Values estimated by a neural network for known or invented materials (not first-principles results)

Calculations on F₂₃NaO₂P₂Rb₄ in P-1, #2 with ML-r²SCAN+rVV10 yield a ΔEf of -2.3 eV atom⁻¹.
Calculations on Au₈Ga₈Ti₁₄V in P2₁/m, #11 with ML-r2SCAN meta-GGA yield a ΔEf of -0.5 eV atom⁻¹.
Calculations on Zr3Mn2Ag in Pnnm with ML-DFT (PBEsol) yield a ΔEf of 0.0 eV atom⁻¹.
With ML-r²SCAN+U, we obtain for CaCr₃F₁₅Sr₂ in C2/c, #15 a ΔEf of -3.6 eV atom⁻¹.